Surrogate-model predictions

With ML-predicted r2SCAN+rVV10, we obtain for Cu2SiS3(010) with a fcc Co(111) overlayer (remark: this method failed a lab check: work of separation) a work of separation of 2.09 J/m².